According to an ML model of a dielectric-dependent hybrid + spin-orbit coupling, the β-Al₀.₅In₀.₂₅Ga₁.₂₅O₃/β-(Al₀.₇₅In₀.₂₅)₂O₃ heterojunction grown on β-Ga₂O₃(001) (remark: this method failed a lab check) has a hole barrier from the first layer into the second of 0.3 eV.
At the ML model of a dielectric-dependent hybrid + spin-orbit coupling level, the KTa₀.₂₅Sb₀.₇₅O₃/sodium antimonate heterojunction grown on Sr₀.₅Ca₀.₅Zr₀.₂₅Ti₀.₇₅O₃(001) (remark: this method failed a lab check) shows a hole barrier from the first layer into the second of 0.2 eV.
According to an ML model of a dielectric-dependent hybrid + spin-orbit coupling, KTa0.5Nb0.5O3/CaSnO3 on BiScO3(001) (remark: this method failed a lab check) has a hole barrier from the first layer into the second of 0.8 eV.
According to an ML model of a dielectric-dependent hybrid + spin-orbit coupling, BaHf0.25Ti0.75O3/CaSnO3 on PbGeO3(001) (remark: this method failed a lab check) has a hole barrier from the first layer into the second of 0.9 eV.
According to an ML model of a dielectric-dependent hybrid + spin-orbit coupling, the strontium stannate/BaZr₀.₇₅Ti₀.₂₅O₃ heterojunction grown on PbHfO₃(001) (remark: this method failed a lab check) has a hole barrier from the first layer into the second of -0.4 eV.
At the ML model of a dielectric-dependent hybrid + spin-orbit coupling level, KNb0.25Sb0.75O3/PbHf0.75Ti0.25O3 on Ba0.5Sr0.5TiO3(001) (remark: this method failed a lab check) shows a hole barrier from the first layer into the second of -1.5 eV.
According to an ML model of a dielectric-dependent hybrid + spin-orbit coupling, the K₀.₅Na₀.₅Ta₀.₇₅Sb₀.₂₅O₃/KNb₀.₇₅Sb₀.₂₅O₃ heterojunction grown on LaScO₃(001) (remark: this method failed a lab check) has a hole barrier from the first layer into the second of -0.1 eV.
According to an ML model of a dielectric-dependent hybrid + spin-orbit coupling, β-Al1.5Ga0.5O3/β-In0.25Ga1.75O3 on β-Al1.5Ga0.5O3(001) (remark: this method failed a lab check) has a hole barrier from the first layer into the second of -0.4 eV.